ML-r2SCAN+rVV10 predicts that a V_{Ba} (q = 0) center in CuErCeBaS5 (P-1) (Ba-rich) has a ΔE_f of 6.93 eV.

ML-r2SCAN predicts that a V_{Hf} (q = 0) center in hafnium chromium boride Hf2CrB2 (P4/mbm) (Hf-rich) has a ΔE_f of 5.01 eV.